Throughout this document, values are a machine-learned model's estimates of what the named functional would produce, not calculations or measurements. Some random noise has been added.

This section concerns a N–Co defect pair (Nᵢ–Coᵢ) in fluorite CeO₂, whose binding energy (positive if they attract) (between neutral defects) in ML-HSE06 is 3.18 eV.
Estimated association energy (neutral pair from neutral constituents, > 0 is attractive) for a C_S-H_S pair in 2H-WS2 (P63/mmc, No. 194) (ML-HSE06): 0.09 eV.
Density functional theory with ML-HSE06 puts the Eb (positive = bound) for neutral pair from neutral constituents for the Hf_{Al}–As_{O} pair in θ-alumina at 2.13 eV.
The ML-HSE06 prediction for the binding energy of the complex (neutral defects, > 0 is attractive) of the Pd(i)–N(O) center in hexagonal lanthanum(III) oxide is about 3.4 eV.
Q: What is the ML-HSE06 binding energy of the complex for neutral pair from neutral constituents (isolated defects minus complex) for the Co-vacancy pair (Co_W–Va_Se) in 2H-Se2W (P63/mmc, hexagonal)? A: 1.1 eV.
Our ML-HSE06 estimate of the pairing energy (neutral pair from neutral constituents, energy cost of separating the pair) for vanadium at an interstitial site complexed with Sb at the Ti position in anatase TiO2 is -0.3 eV.
Here the complex binding energy for neutral pair from neutral constituents (> 0 is attractive) for the P_Ti–Hf_Ti complex in rutile titanium dioxide (P42/mnm, #136) is given by ML-HSE06 as about 1.1 eV.
The ML-HSE06 prediction for the binding energy (positive if they attract) (between neutral defects) of a C substitutional on Zn complexed with a vanadium substitutional on Zn in B4 OZn is 0.7 eV.
The ML-HSE06 binding energy (positive if they attract) (between neutral defects) for the Cl_{S}–Te_{S} center in tungstenite (tungsten(IV) sulfide) (P6₃/mmc) is 0.25 eV.
